Machine-learning estimates, not calculations

Calculations on R-3m Bi2Te3(0001) on Fm-3m KH(110) with ML-estimated r2SCAN+rVV10 yield a work of separation W_sep of 0.31 J/m^2. With ML-estimated r2SCAN+rVV10, we obtain for Pm-3m TiRe(100) on a Fm-3m Pb(111) substrate a work of separation W_sep of 2.78 J/m^2. Calculations on Fd-3m YRh2(110) on Pnma Ni3B(010) with ML-estimated r2SCAN+rVV10 yield a work of separation W_sep of 4.11 J/m^2. With ML-estimated r2SCAN+rVV10, we obtain for I4/mmm In(110) on an Ibam V6Si5(010) substrate a work of separation W_sep of 2.15 J/m^2. Calculations on Cmcm BaPdS2(110) on a Fm-3m SrF2(110) substrate with ML-estimated r2SCAN+rVV10 yield a work of separation W_sep of 0.64 J/m^2. Calculations on Fm-3m HfO2(111) on Fd-3m C(100) with ML-estimated r2SCAN+rVV10 yield a work of separation W_sep of 2.31 J/m^2. Calculations on I41/amd HfSiO4(110) on a R3c LiNbO3(11-20) substrate with ML-estimated r2SCAN+rVV10 yield a work of separation W_sep of 1.7 J/m^2. Calculations on C2/m TaSb2(10-1) on Fm-3m LaN(100) with ML-estimated r2SCAN+rVV10 (remark: this method failed a lab check: work of separation) yield a work of separation W_sep of 0.99 J/m^2. Calculations on P4/mmm FeNi(101) on P63/mmc GaS(0001) with ML-estimated r2SCAN+rVV10 (remark: this method failed a lab check: work of separation) yield a work of separation W_sep of 0.72 J/m^2. Calculations on an Ag(111) coating on orthorhombic perovskite-structured NaTaO3(001) with ML-estimated r2SCAN+rVV10 (remark: this method failed a lab check: a work of adhesion's change between two substrates) yield a work of separation W_sep of 0.63 J/m^2. Calculations on Fm-3m Rh(110) on I41/amd TiO2(101) with ML-estimated r2SCAN+rVV10 (remark: this method failed a lab check: work of separation) yield a work of separation W_sep of 1.43 J/m^2. Calculations on Pm-3n Nb3Sn(100) on a Pa-3 FeS2(100) substrate with ML-estimated r2SCAN+rVV10 (remark: this method failed a lab check: work of separation) yield a work of separation W_sep of 3.39 J/m^2. With ML-estimated r2SCAN+rVV10, we obtain for Pbam Y4C5(100) on a Pm-3m ZrRu(110) substrate a work of separation W_sep of 2.14 J/m^2. Calculations on P-3m1 HfTe2(0001) on a P4/nmm LaOBr(001) substrate with ML-estimated r2SCAN+rVV10 (remark: this method failed a lab check: work of separation) yield a work of separation W_sep of 0.18 J/m^2. With ML-estimated r2SCAN+rVV10, we obtain for I4/mmm HfH2(112) on Fm-3m Mg2Sn(110) (remark: this method failed a lab check: work of separation) a work of separation W_sep of 1.65 J/m^2. With ML-estimated r2SCAN+rVV10, we obtain for P-3m1 PtSe2(0001) on a Pmmn Cu3Sn(021) substrate a work of separation W_sep of 0.76 J/m^2. With ML-estimated r2SCAN+rVV10, we obtain for P4/nmm ZrSiS(001) on a Fm-3m Pt(111) substrate a work of separation W_sep of 1.85 J/m^2. With ML-estimated r2SCAN+rVV10, we obtain for Fm-3m Ag(100) on C2/m Ni3Sn4(100) a work of separation W_sep of 2.05 J/m^2. Calculations on P42/mnm IrO2(110) on P4/mmm MnPd(001) with ML-estimated r2SCAN+rVV10 yield a work of separation W_sep of 4.04 J/m^2. With ML-estimated r2SCAN+rVV10, we obtain for Fm-3m LaBi(100) on a Fm-3m GeTe(100) substrate (remark: this method failed a lab check: work of separation) a work of separation W_sep of 0.79 J/m^2. With ML-estimated r2SCAN+rVV10, we obtain for Fmmm Cs2P3(001) on a P-3m1 TiS2(0001) substrate a work of separation W_sep of 0.4 J/m^2. With ML-estimated r2SCAN+rVV10, we obtain for I4/mmm In(001) on a R-3 Y6WO12(11-20) substrate (remark: this method failed a lab check: work of separation) a work of separation W_sep of 0.8 J/m^2. Calculations on Fd-3m Si(100) on a Fd-3m Ge(100) substrate with ML-estimated r2SCAN+rVV10 yield a work of separation W_sep of 2.23 J/m^2. Calculations on P63/mmc Er(10-10) on a P6/mmm YCu5(0001) substrate with ML-estimated r2SCAN+rVV10 yield a work of separation W_sep of 3.09 J/m^2. With ML-estimated r2SCAN+rVV10, we obtain for R-3m RbLaS2(0001) on I4/mcm KInTe2(100) a work of separation W_sep of 0.21 J/m^2. Calculations on Pm-3m Mg3NF3(100) on a F-43m TaRuSb(100) substrate with ML-estimated r2SCAN+rVV10 yield a work of separation W_sep of 1.5 J/m^2. With ML-estimated r2SCAN+rVV10, we obtain for Imma BaAg2(112) on a Pm-3m MgAg(110) substrate a work of separation W_sep of 1.42 J/m^2. With ML-estimated r2SCAN+rVV10, we obtain for Fm-3m Rh(100) on a Pnma Na2S5(001) substrate (remark: this method failed a lab check: work of separation) a work of separation W_sep of 2.83 J/m^2. Calculations on P-6m2 LiPd(0001) on a Pnma TiSi(001) substrate with ML-estimated r2SCAN+rVV10 yield a work of separation W_sep of 3.3 J/m^2. With ML-estimated r2SCAN+rVV10, we obtain for Fm-3m ErAs(100) on a Fd-3m Ge(100) substrate (remark: this method failed a lab check: work of separation) a work of separation W_sep of 1.37 J/m^2. With ML-estimated r2SCAN+rVV10, we obtain for P6/mmm LaZn5(0001) on a P6422 TaSi2(0001) substrate a work of separation W_sep of 3.1 J/m^2. With ML-estimated r2SCAN+rVV10, we obtain for I-42m Cu2CdGeTe4(001) on R-3c Ga2O3(0001) a work of separation W_sep of 0.57 J/m^2.